Approximate values: calculated results with some random noise added.

For the PbHfxSn1−xO3 (x = 0.5)/SrxPb1−xHfO3 (x = 0.5) heterojunction, strained to BaTiO3 (001) (remark: this method failed a lab check: barrier for electrons), approximate dielectric-dependent hybrid+SOC gives the ΔE_c (second layer relative to the first layer) as 0.68 eV.
The ΔE_c (top layer relative to the bottom layer) obtained with approximate r2SCAN+rVV10 with HSE06 band edges for HfS2 on ZrNCl is about -0.49 eV.
According to approximate r2SCAN (VASP, relaxed), the Φ_Bn shift for the Sb-on-Ge defect in atomic layer 4 (site 5, next to 3 Ge and 1 Si atoms) of the Si0.5Ge0.5/amorphous Ti0.50(Si,Ge)0.50 junction, wide sample 6 equals -0.34 eV.
Within approximate r2SCAN, the upper bound to the energy barrier for migration in three dimensions for W migration by the interstitial mechanism in GeO2 (P42/mnm, rutile, charge +6) (remark: r2SCAN's barrier changed by -0.87 eV from the smaller supercell to the larger, so it may not be converged in the cell's size; In r2SCAN a form with the displaced host atom further from the guest, or the host further rearranged, lies up to 0.9 eV below the lowest compact form) comes to about 1.76 eV.
We consider Ba on Hf's site next to S on O's site in monoclinic HfO2 (P21/c), for which the approximate HSE06 metastable transition level ε(-/0) measured from the VBM is about 2.63 eV.
With the approximate HSE06 functional, the migration energy (E_m) parallel to [0 0 1] for carbon interstitial migration in rutile tin dioxide (net charge +4) works out to about 1.4 eV.
The approximate r2SCAN prediction for the transition level ε(0/+) measured from the VBM of the boron–carbon complex (B_Si–C_Si) in β-silicon nitride is -0.09 eV.
In the approximate LDA (VASP, on a learned potential's structure, mesh ang: 30) description of a Σ3(111) grain boundary in Mo with C in hole 1, in a 2-fold cell, the average segregation energy per defect is about -2.5 eV.
Going by approximate HSE06, the binding energy E_b (energy cost of separating the pair) for neutral defects for the carbon–sulfur complex (C_N–S_N) in hexagonal gallium nitride should be about 2.8 eV.
